Within ML-r²SCAN with HSE06 band edges, a NbRh/zinc telluride (001) stack (remark: this method failed a lab check) is found to have an n-type Schottky barrier of 1.36 eV.
Interstitial Ga (Ga_i) diffusion in GaAs (F-43m, no. 216) (ion charge: 3, path: the easiest) was studied in ML-r²SCAN+rVV10 on a learned potential's paths, where its E_mig equals 0.74 eV.
Vac_Zr in CaZrV2O8 (I-4, no. 82) (defect formation energy minimized over growth conditions) was studied in ML-r²SCAN with HSE06 band edges (remark: further charges may be stable), where its defect formation energy at mid-gap equals 5.76 eV.
FrKNa7Br9 (Pa-3, no. 205) was studied in ML-r²SCAN+rVV10, where its estimated band-gap energy equals 4.64 eV.